Estimated by a model fitted to DFT

- hexagonal AlB2(0001)/tetragonal AcOCl(001) interface: surrogate r2SCAN+rVV10 (remark: this method failed a lab check: work of separation) work of separation 0.4 J/m²
- tetragonal Ba3In2O6(001)/cubic SnF3(100) interface: surrogate r2SCAN+rVV10 work of separation 1.3 J/m²
- cubic Mo3Si(100)/tetragonal Ta2Si(101) interface: surrogate r2SCAN+rVV10 work of separation 4.9 J/m²
- cubic TiW(110) [bcc (110)]/cubic BaF2(110) interface: surrogate r2SCAN+rVV10 (remark: this method failed a lab check: work of separation) work of separation 1 J/m²
- rhombohedral SbI3(10-11)/spinel MgSc2S4(100) interface: surrogate r2SCAN+rVV10 work of separation 0.7 J/m²
- cubic K2Pt(110)/cubic Mg2Ge(110) interface: surrogate r2SCAN+rVV10 work of separation 1 J/m²
- P63/mmc Er(10-10) on P6/mmm NbAu2(10-10): surrogate r2SCAN+rVV10 work of separation 3.8 J/m²
- Cr(110) on Mo2C(101) (ζ-Fe2N structure): surrogate r2SCAN+rVV10 (remark: this method has passed no lab check, and failed one on pairs that react) work of separation 4 J/m²
- δ-TaNi3(010)/rhombohedral InSe(0001) interface: surrogate r2SCAN+rVV10 (remark: this method failed a lab check: work of separation) work of separation 1.6 J/m²
- cubic ZrOS(100)/cubic CdS(100) interface: surrogate r2SCAN+rVV10 work of separation 2.1 J/m²
- P-62m Pd2Si(0001) on P63/mmc Zr2InN(0001): surrogate r2SCAN+rVV10 work of separation 4.4 J/m²
- 413 MAX phase AlTi4N3(0001)/hexagonal close-packed Lu(10-11) interface: surrogate r2SCAN+rVV10 work of separation 3.2 J/m²
- cubic CoSi(100)/hexagonal CrSb(0001) interface: surrogate r2SCAN+rVV10 work of separation 2.9 J/m²
- Cmcm NbB(001) on Cmc21 WP2(021): surrogate r2SCAN+rVV10 work of separation 3.1 J/m²
- Pm-3m TiIr3(110) on Fm-3m YB12(110): surrogate r2SCAN+rVV10 work of separation 4.8 J/m²
- CaF2-type NiSi2(110)/A15 Nb3Au(110) interface: surrogate r2SCAN+rVV10 work of separation 4.5 J/m²
- tetragonal TaO2(100)/cubic YSe(100) interface: surrogate r2SCAN+rVV10 work of separation 1.2 J/m²
- P-3m1 HfS2(0001) on P3121 AlAsO4(0001): surrogate r2SCAN+rVV10 work of separation 0.4 J/m²
- tetragonal ZrS(001)/tetragonal BaNb4O6(100) interface: surrogate r2SCAN+rVV10 work of separation 1.7 J/m²
- tetragonal TaAs(001)/tetragonal SnO2(100) interface: surrogate r2SCAN+rVV10 (remark: this method failed a lab check: work of separation) work of separation 4.2 J/m²
- cubic Laves phase LuIr2(111)/orthorhombic ZnSiN2(100) interface: surrogate r2SCAN+rVV10 (remark: this method failed a lab check: work of separation) work of separation 2.8 J/m²
- tetragonal ScVO4(101)/cubic AlAs(110) interface: surrogate r2SCAN+rVV10 work of separation 0.8 J/m²
- oP10-CrB4(100)/chalcopyrite MgGeAs2(100) interface: surrogate r2SCAN+rVV10 (remark: this method failed a lab check: work of separation) work of separation 3.2 J/m²
- tetragonal HgCdTe2(100) [zincblende (110)]/wolframite-type InNbO4(110) interface: surrogate r2SCAN+rVV10 work of separation 0.6 J/m²